ML-r2SCAN meta-GGA gives Cu with N in solid solution (800 K) a free energy of segregation to grain boundaries of -0.57 eV.

ML-r2SCAN meta-GGA predicts that Ti with Fe in solid solution (600 K) has a free energy of segregation to grain boundaries of -0.39 eV.

ML-r2SCAN meta-GGA gives Ni with N in solid solution (800 K) a free energy of segregation to grain boundaries of -0.81 eV.

ML-r2SCAN meta-GGA predicts that Pt with Tc in solid solution (650 K) has a free energy of segregation to grain boundaries of 0.01 eV.

ML-r2SCAN meta-GGA predicts that Cu with Ge in solid solution (800 K) has a free energy of segregation to grain boundaries of -0.38 eV.

ML-r2SCAN meta-GGA predicts that Bi in Ta at 400 K has a free energy of segregation to grain boundaries of -0.77 eV.

ML-r2SCAN meta-GGA gives Ta with Al in solid solution (600 K) a free energy of segregation to grain boundaries of -0.62 eV.

ML-r2SCAN meta-GGA gives Pt with Hg in solid solution (550 K) a free energy of segregation to grain boundaries of -0.35 eV.